Estimates for ideal, clean interfaces

Pnnm PtGe2(010) on Cmcm Hf3AlN(010) by estimated r2SCAN+rVV10 → work of separation 3.55 J/m²
Cmcm NbB(001) on F-43m ZnS(110) by estimated r2SCAN+rVV10 (remark: this method failed a lab check: work of separation) → work of separation 1.73 J/m²
LaRu₂ (110)/Hf₅Te₄ (110) by estimated r2SCAN+rVV10 → work of separation 2.62 J/m²
NbO (100)/AlAs (110) by estimated r2SCAN+rVV10 (remark: this method failed a lab check: work of separation) → work of separation 2.03 J/m²
Pd (110)/CoSi₂ (110) by estimated r2SCAN+rVV10 → work of separation 4.3 J/m²
Nb₆C₅ (11-1)/Nb (110) by estimated r2SCAN+rVV10 → work of separation 4.4 J/m²
TiAl (001)/Ti₃Al (0001) by estimated r2SCAN+rVV10 → work of separation 4.27 J/m²
ZrRu (111)/CaZn₂P₂ (0001) by estimated r2SCAN+rVV10 (remark: this method failed a lab check: work of separation) → work of separation 2.97 J/m²